{"compound": "YCo2Si2", "space_group": "#139", "system": "neutral silicon vacancy, Si-rich", "method": "ML-r2SCAN meta-GGA", "defect formation energy [eV]": 3.75}
{"compound": "K(110) on top of HfO2(001) (baddeleyite structure)", "method": "ML-r²SCAN+rVV10 with HSE06 band edges", "Schottky barrier height for electrons [eV]": 0.80}